Bi31GdO64Sr16 (Cm); ML-r2SCAN+rVV10; predicted E_gap 2.18 eV
iron monophosphide (FeP) (F-43m), (110) face; ML-r²SCAN; E_vac − E_VBM 5.19 eV
a-Al0.8Ba0.2O0.85N0.37/4H-SiC heterojunction; ML-r2SCAN with hybrid band edges (remark: a learned potential made the glass; this method failed a lab check); conduction-band offset ΔEc (Al0.8Ba0.2O0.85N0.37 relative to 4H-SiC) 0.59 eV
manganese tantalate (MnTa2O6) (P42/mnm), (210) face, from the bulk band edges; ML-r2SCAN+U; E_vac − E_VBM 6.47 eV
ordered Cs0.5K2Rb0.5ZnH5 (P21); ML-HSE; predicted E_gap 4.37 eV
Ta3Ru8Sn5 (P4/mmm), (001) surface; ML-r²SCAN; surface energy 1.00 J m-2
Ba3CuU2S9 (Cm), interstitial Cu, in the growth that favours it most; ML-r2SCAN with HSE06 band edges (remark: further charges may be stable); E_form (EF at midgap) 0.18 eV
Bi3In2K3 (Cmcm); ML-r2SCAN+rVV10; unscreened plasma frequency 0.48 eV
Ge3S2Se (P21/m); ML-r2SCAN+rVV10; predicted E_gap 0.58 eV
Bi2IO4Sc (P4/mmm), Sb dopant on a Sc site (Sb_{Sc}), optimal growth conditions for forming the defect; ML-r2SCAN with HSE06 band edges (remark: further charges may be stable); E_form (EF at midgap) 0.08 eV
amorphous Hf2P2Se9 on GaN; ML-r2SCAN with hybrid band edges (remark: a learned potential made the glass; this method failed a lab check); conduction-band offset ΔEc (Hf2P2Se9 relative to GaN) 1.22 eV
SrMg2Sb2 (0001) (P-3m1)/MoSe2 (0001) (P63/mmc) stack; ML-r2SCAN+rVV10 with HSE06 band edges; valence-band offset (SrMg2Sb2 minus MoSe2) 1.11 eV
a-TaSbSeS (atomic ratio Ta:Sb:Se:S = 35:23:14:28); ML-r2SCAN with HSE06's shift (remark: a learned potential made the glass; this method failed a lab check); predicted Tauc optical gap 1.74 eV
NaTaO2 (P63/mmc); ML-r2SCAN0; predicted E_gap 3.36 eV
Al2O3 (0001) (R-3c)/Cu2WS4 (001) (I-42m) stack; ML-r2SCAN+rVV10 with HSE06 band edges; valence-band offset (Al2O3 minus Cu2WS4) -0.51 eV
BaO8V2Zn2 (R-3); ML-r2SCAN+U, with HSE06's ε∞; εs 13.1
AlGaTe3 (Cc), diffusion of interstitial Ga, ion charge: 1, path: the easiest; ML-r2SCAN on a learned potential's paths; activation energy for migration 0.61 eV
Ir3Nb (I4/mcm), (321) face; ML-r²SCAN; ΔE_ads(H2O) at the r²SCAN level -0.86 eV
Ca2IrCu3P4 (P-4m2); ML-r²SCAN; E_form -0.65 eV/atom
Ni2Se3Ta (P21/m); ML-HSE; predicted E_gap 0.00 eV
interface of Al0.875Ga0.125N with In0.125Al0.875N on a (0001) GaN substrate; ML-HSE06 + spin-orbit coupling (remark: this method failed a lab check); valence-band offset (Al0.875Ga0.125N minus In0.125Al0.875N) -0.04 eV
AuBa (Cmcm), (101) face; ML-r²SCAN; work function 2.34 eV
Cu19Pd13 (Fm-3m); ML-r²SCAN; unscreened plasma frequency 5.02 eV
AgAsS2 (P21), (20-1) surface; ML-r²SCAN; E_vac − E_VBM 5.48 eV